Estimates for ideal, clean interfaces

* cubic boron arsenide (110) with a cubic Mo3Al2C(110) overlayer: ML-predicted r²SCAN+rVV10 (remark: this method failed a lab check: work of separation) work of separation per unit area 2.4 J m-2
* orthorhombic LiC(011) with a cubic silicon(110) overlayer: ML-predicted r²SCAN+rVV10 work of separation per unit area 0.9 J m-2
* cubic ZrCoBi(100) with a tetragonal NbRu(101) overlayer: ML-predicted r²SCAN+rVV10 (remark: this method failed a lab check: work of separation) work of separation per unit area 3.1 J m-2
* P42/mnm MoO2(001) on Fm-3m LuN(100): ML-predicted r²SCAN+rVV10 (remark: this method failed a lab check: work of separation) work of separation per unit area 2.1 J m-2
* cubic lanthanum(111) with a cubic tantalum carbide (100) overlayer: ML-predicted r²SCAN+rVV10 work of separation per unit area 2.5 J m-2
* tetragonal calcium chromate (101) with a hexagonal Al5C3N(0001) overlayer: ML-predicted r²SCAN+rVV10 work of separation per unit area 0.8 J m-2
* hexagonal niobium digermanide (10-11) with a tetragonal La2BiO2(101) overlayer: ML-predicted r²SCAN+rVV10 work of separation per unit area 1.5 J m-2
* I4/mcm Nb5Ge3(110) on P-6m2 WC(11-20): ML-predicted r²SCAN+rVV10 work of separation per unit area 4.8 J m-2
* Im-3m W(110) on R-3m CaCN2(11-20): ML-predicted r²SCAN+rVV10 (remark: this method failed a lab check: work of separation) work of separation per unit area 1.2 J m-2
* P212121 BaSiO3(001) on R3m InSe(0001): ML-predicted r²SCAN+rVV10 work of separation per unit area 0.3 J m-2
* trigonal discandium carbide (01-11) with a tetragonal molybdenum disilicide (110) overlayer: ML-predicted r²SCAN+rVV10 work of separation per unit area 2.8 J m-2
* Cmcm ZrSi2(010) on Pbcm TlF(100): ML-predicted r²SCAN+rVV10 (remark: this method failed a lab check: work of separation) work of separation per unit area 1.4 J m-2
* strontium(111)/rock salt-type titanium carbide (110): ML-predicted r²SCAN+rVV10 (remark: this method has passed no lab check, and failed one on pairs that react) interface separation energy 2.4 J m-2
* cubic scandium fluoride (110) with a cubic ScPt(111) overlayer: ML-predicted r²SCAN+rVV10 (remark: this method failed a lab check: work of separation) work of separation per unit area 1.1 J m-2
* I4/mmm TaNi2(001) on Pnma SrNbO3(101): ML-predicted r²SCAN+rVV10 work of separation per unit area 2.5 J m-2
* Pt(111) on Nb2C(01−12) (anti-CdI2 structure): ML-predicted r²SCAN+rVV10 (remark: this method has passed no lab check, and failed one on pairs that react) interface separation energy 4.7 J m-2